compound	space group	method	lowest plasmon [eV]
Sc6Ni2Ag	Immm	ML-DFT-r2SCAN	13